Surrogate-model predictions

Calculations on the cobalt interstitial adjacent to the manganese interstitial (Co_i–Mn_i) in monoclinic hafnium dioxide with ML-predicted HSE (remark: shallow levels aren't counted) yield a (5+/4+) transition level above the valence band of 1.51 eV.

Calculations on Fe migration by the vacancy mechanism in SiC in P63mc (4H, on Si's site, paired with a vacancy of Si, charge -1) with ML-r²SCAN yield a migration barrier of 3.65 eV.